Estimated by a model fitted to DFT

[ML-estimated r²SCAN+rVV10] film of cubic HoHg(100) on monoclinic La2Si2O7(011) (remark: this method failed a lab check: work of separation): ideal work of separation = 2.06 J/m^2
[ML-estimated r²SCAN+rVV10] film of hexagonal NbSi2(10-10) on tetragonal In(110): ideal work of separation = 2.05 J/m^2